LaSeF in #166 by ML-hybrid DFT (HSE06) → optical dielectric constant 5.08
Ag14Li3IBr18 in #8 by ML-DFT (r2SCAN) → r2SCAN electronic dielectric constant 4.23
TiCs2Ge3O9 in #176 by ML-DFT (r2SCAN) → optical dielectric constant 3.45
Pb3Cu3V3K9Br18O44 in #2 by ML-hybrid DFT (HSE06) → optical dielectric constant 3.16
SrMgFeAs2O8 in #2 by ML-r2SCAN+U and HSE06 → optical dielectric constant 3.07
Rb6Cu2SnF18 in P42/mnm by ML-hybrid DFT (HSE06) → optical dielectric constant 2.30
HgZn7Se8 in F-43m by ML-DFT (r2SCAN) → optical dielectric constant 6.93
LaAlO3 in Pcca by ML-hybrid DFT (HSE06) → optical dielectric constant 3.39